tungsten(110)/lanthanum oxide (0001) (A-type sesquioxide type) stack by ML-r2SCAN+rVV10 with HSE06 band edges -> electron barrier height 1.4 eV
iron(110)/hafnium oxide (−111) (baddeleyite structure) stack by ML-r2SCAN+rVV10 with HSE06 band edges -> electron barrier height 1.9 eV
zinc(0001)/tungsten trioxide (010) (monoclinic tungsten trioxide type) stack by ML-r2SCAN+rVV10 with HSE06 band edges -> electron barrier height 0.1 eV
nickel(111)/yttrium orthoaluminate (001) (orthorhombic perovskite type) stack by ML-r2SCAN+rVV10 with HSE06 band edges -> electron barrier height 3.5 eV